Approximate values: calculated results with some random noise added.

As for hafnium disulfide/Bi2Te2S bilayer (remark: this method failed a lab check: barrier for holes), the valence band offset (Bi2Te2S relative to HfS2) with approximate r2SCAN+rVV10 with HSE06 band edges comes out at about 1.24 eV.
The interfacial segregation energy relative to bulk GaAs for the O interstitial at the interface between GaAs and the Ge(001) substrate (impurity sheet density 1.55×10¹⁴ cm⁻²) (remark: a nearly equal site gives another shift), according to approximate HSE, is -0.51 eV.
Note on magnesium hydroxide/MoSi2N4 bilayer (remark: this method failed a lab check: barrier for holes): valence band offset (MoSi2N4 relative to Mg(OH)2) with approximate r2SCAN+rVV10 with HSE06 band edges is about -0.58 eV.
In the approximate HSE description of the C-Al pair (C_O–Al_Zr) in HZO (HfZrO4) (Pc, no. 7, atomically ordered alloy), the metastable trap depth E_c − E_t (2-/3-) is 2.09 eV.
